Estimates for ideal, clean interfaces

ML-estimated r²SCAN+rVV10 predicts that a cubic Ni(110)/tetragonal SrGa4(112) stack has a work of separation per unit area of 3.15 J m⁻².
ML-estimated r²SCAN+rVV10 gives a tetragonal Ta2B(001)/cubic CsF(100) stack (remark: this method failed a lab check: work of separation) a work of separation per unit area of 0.58 J m⁻².
ML-estimated r²SCAN+rVV10 gives Fd-3m HfW2(100) on Pnma Ni2Si(001) a work of separation per unit area of 5.14 J m⁻².
ML-estimated r²SCAN+rVV10 predicts that an orthorhombic V2C(110)/hexagonal WN(0001) stack has a work of separation per unit area of 6.07 J m⁻².
ML-estimated r²SCAN+rVV10 gives Pa-3 PdAs2(111) on P63/mmc Hf(0001) a work of separation per unit area of 3.87 J m⁻².
ML-estimated r²SCAN+rVV10 predicts that a cubic LaPb3(111)/cubic BeSe(111)A stack (remark: this method failed a lab check: work of separation) has a work of separation per unit area of 0.96 J m⁻².
ML-estimated r²SCAN+rVV10 predicts that an orthorhombic V3B4(001)/rhombohedral B6As(10-11) stack (remark: this method failed a lab check: work of separation) has a work of separation per unit area of 3.13 J m⁻².
ML-estimated r²SCAN+rVV10 gives Li(110) on CoSi2(110) (fluorite structure) (remark: this method has passed no lab check, and failed one on pairs that react) an interface separation energy of 2.26 J m⁻².
ML-estimated r²SCAN+rVV10 predicts that a hexagonal MoC(10-10)/hexagonal PdTe(10-10) stack has a work of separation per unit area of 2 J m⁻².
ML-estimated r²SCAN+rVV10 gives a tetragonal Cu2CdSiTe4(103)/orthorhombic Li2PdO2(001) stack a work of separation per unit area of 0.42 J m⁻².
ML-estimated r²SCAN+rVV10 predicts that a rhombohedral Sr3P2O8(0001)/rhombohedral La4Ti3O12(0001) stack has a work of separation per unit area of 1.66 J m⁻².
ML-estimated r²SCAN+rVV10 gives P63/mmc Hf(10-10) on P63/mmc Ru(10-10) a work of separation per unit area of 5.63 J m⁻².
ML-estimated r²SCAN+rVV10 gives P4132 Nb3Al2C(110) on P63/mcm Zr5Si3(10-10) a work of separation per unit area of 3.61 J m⁻².
ML-estimated r²SCAN+rVV10 gives a cubic AlAs(100)/cubic Si(111) stack a work of separation per unit area of 1.81 J m⁻².
ML-estimated r²SCAN+rVV10 gives a tetragonal TaP(001)/hexagonal Ho(10-10) stack a work of separation per unit area of 3.87 J m⁻².
ML-estimated r²SCAN+rVV10 gives a monoclinic HgCdO2(11-1)/trigonal Li2ZrF6(10-10) stack a work of separation per unit area of 0.64 J m⁻².